At the ML-r²SCAN with HSE06's shift level, amorphous Al87Si7Mo6 oxide (remark: a learned potential made the glass; this method failed a lab check) shows an estimated Tauc gap of 4.25 eV.

According to ML-DFT-r2SCAN, the interface between MgCu₂ and GaSb(100) has an interface energy of 0.55 J/m².

At the ML-r²SCAN+rVV10 level, Na₃Sn₅ (101) [I4̄m2] shows a surface energy of 0.48 J/m².

At the ML model of a learned potential level, amorphous Si15Sb8S77 shows a density of 2.20 g/cm³.